Surrogate-model predictions

CuAu (110) on TaN (10-10) (P-6m2) | surrogate r²SCAN+rVV10 | ideal work of separation (W_sep): 1.48 J m⁻²
Pb(111) on LaScO3(010) (orthorhombic perovskite structure) | surrogate r²SCAN+rVV10 (remark: this method failed a lab check: a work of adhesion's change between two substrates) | separation work: 1 J m⁻²
RbAu (110) on cubic CuI (100) | surrogate r²SCAN+rVV10 | ideal work of separation (W_sep): 0.66 J m⁻²
Fm-3m Rh(111) on Pnma TiB(101) | surrogate r²SCAN+rVV10 | ideal work of separation (W_sep): 5.59 J m⁻²
Co2FeAl (100) on Ni3Se2 (01-12) | surrogate r²SCAN+rVV10 | ideal work of separation (W_sep): 2.91 J m⁻²
CuS (0001) on CuAl2 (110) | surrogate r²SCAN+rVV10 | ideal work of separation (W_sep): 1.73 J m⁻²
P63/mmc La(0001) on Cmcm Al2TiO5(010) | surrogate r²SCAN+rVV10 (remark: this method failed a lab check: work of separation) | ideal work of separation (W_sep): 1.63 J m⁻²
LaPd3 (110) on Ag2SeO4 (011) | surrogate r²SCAN+rVV10 (remark: this method failed a lab check: work of separation) | ideal work of separation (W_sep): 2.62 J m⁻²
P63/mmc PdTe(10-10) on Cmcm DyCl3(010) | surrogate r²SCAN+rVV10 (remark: this method failed a lab check: work of separation) | ideal work of separation (W_sep): 0.16 J m⁻²
Ti (0001)/SrF2 (110) (fluorite type) interface | surrogate r²SCAN+rVV10 (remark: this method failed a lab check: a work of adhesion's change between two substrates) | separation work: 0.87 J m⁻²
Nb (110) on Ag2O3 (110) | surrogate r²SCAN+rVV10 (remark: this method failed a lab check: work of separation) | ideal work of separation (W_sep): 7.55 J m⁻²
P-6m2 LiPd(0001) on P63/mmc Lu(10-10) | surrogate r²SCAN+rVV10 | ideal work of separation (W_sep): 3.93 J m⁻²